Estimated by a model fitted to DFT

crystal & method & remark & result \\
\hline
MoS$_2$(0001) [P6$_3$/mmc] on top of ZnGeO$_3$(0001) [R$\bar{3}$] & estimated r²SCAN+rVV10 & - & ideal work of separation (W$_{sep}$) 0.49 J/m^2 \\
B-type pentoxide-type Nb$_2$O$_5$(110) with a Ti(0001) overlayer & estimated r²SCAN+rVV10 & this method failed a lab check: a work of adhesion's change between two substrates & separation work 3.85 J/m^2 \\
Na$_2$HgO$_2$(110) [I4/mmm] on top of GeS(100) [Pnma] & estimated r²SCAN+rVV10 & - & ideal work of separation (W$_{sep}$) 0.45 J/m^2 \\
Pt(110) [Fm$\bar{3}$m] on top of Sr$_2$Ru$_3$O$_{10}$(100) [C2/m] & estimated r²SCAN+rVV10 & - & ideal work of separation (W$_{sep}$) 1.86 J/m^2 \\
VB$_2$(10$\bar{1}$1) [P6/mmm] on top of NaF(100) [Fm$\bar{3}$m] & estimated r²SCAN+rVV10 & this method failed a lab check: work of separation & ideal work of separation (W$_{sep}$) 0.36 J/m^2 \\
P4/nmm CaHBr(001) on Fm-3m NaCl(100) & estimated r²SCAN+rVV10 & - & ideal work of separation (W$_{sep}$) 0.34 J/m^2 \\
CuI(10$\bar{1}$0) [P6$_3$mc] on top of BaS$_3$(001) [P$\bar{4}$2$_1$m] & estimated r²SCAN+rVV10 & - & ideal work of separation (W$_{sep}$) 0.31 J/m^2 \\
Ce(001) on N-ended TaN(10−12) (tungsten carbide structure) & estimated r²SCAN+rVV10 & this method has passed no lab check, and failed one on pairs that react & separation work 3.89 J/m^2 \\